Estimated by a model fitted to DFT

TiAl(001)/SrZn2P2(0001) interface by estimated r2SCAN+rVV10 (remark: this method failed a lab check: work of separation) => interface separation energy 2.77 J/m^2
NbB(010)/K2PtS2(011) interface by estimated r2SCAN+rVV10 (remark: this method failed a lab check: work of separation) => interface separation energy 1.29 J/m^2
YAg(111)/NbAu2(11-20) interface by estimated r2SCAN+rVV10 => interface separation energy 3.06 J/m^2
MnPt(001)/Ag(100) interface by estimated r2SCAN+rVV10 => interface separation energy 3.11 J/m^2
Nb3Ge(100)/Sb2Te(0001) interface by estimated r2SCAN+rVV10 => interface separation energy 2.23 J/m^2
I41md NbP(001) on F-43m GaSb(110) by estimated r2SCAN+rVV10 (remark: this method failed a lab check: work of separation) => interface separation energy 2.5 J/m^2
ZnPdF6(0001)/hexagonal MoS2(0001) interface by estimated r2SCAN+rVV10 => interface separation energy 0.39 J/m^2
Ru4Si3(010)/TaN(10-10) [P-62m] interface by estimated r2SCAN+rVV10 => interface separation energy 3.74 J/m^2
Ni(100)/LaTe(100) interface by estimated r2SCAN+rVV10 => interface separation energy 2.44 J/m^2
Fm-3m Al(110) on I4/mmm Sr2TiO4(001) by estimated r2SCAN+rVV10 (remark: this method failed a lab check: work of separation) => interface separation energy 1.11 J/m^2
BeO(10-10)/NiF2(110) interface by estimated r2SCAN+rVV10 => interface separation energy 0.77 J/m^2
Mo3Al2C(100)/V3Ge(100) interface by estimated r2SCAN+rVV10 => interface separation energy 4.87 J/m^2
NiSi(011)/In(110) interface by estimated r2SCAN+rVV10 => interface separation energy 1.67 J/m^2
P4/mmm TiAl(110) on P4/nmm SnO(001) by estimated r2SCAN+rVV10 (remark: this method failed a lab check: work of separation) => interface separation energy 0.97 J/m^2
tetragonal YSi2(001)/PdSi(101) interface by estimated r2SCAN+rVV10 => interface separation energy 2.11 J/m^2
Fm-3m Cu(100) on P21/m NbSe3(001) by estimated r2SCAN+rVV10 => interface separation energy 1.5 J/m^2
Pm-3m HoHg(110) on P42/mnm GeO2(100) by estimated r2SCAN+rVV10 (remark: this method failed a lab check: work of separation) => interface separation energy 2.86 J/m^2
Fm-3m Rh(100) on Im-3m Fe(100) by estimated r2SCAN+rVV10 => interface separation energy 4.83 J/m^2
Zr(0001)/LaScO3(100) interface by estimated r2SCAN+rVV10 (remark: this method failed a lab check: a work of adhesion's change between two substrates) => work of interfacial separation per unit area 2.16 J/m^2
Ir(100)/TiRu(100) interface by estimated r2SCAN+rVV10 => interface separation energy 6.57 J/m^2
ScS(100)/Sb2Te(0001) interface by estimated r2SCAN+rVV10 => interface separation energy 0.68 J/m^2
Fd-3m NdPt2(100) on Aem2 Ta3S2(010) by estimated r2SCAN+rVV10 => interface separation energy 1.5 J/m^2
P63/mmc Mg(0001) on R-3 MnTiO3(01-12) by estimated r2SCAN+rVV10 (remark: this method failed a lab check: work of separation) => interface separation energy 1.22 J/m^2
NiS(11-20)/TaRu(101) interface by estimated r2SCAN+rVV10 => interface separation energy 3.18 J/m^2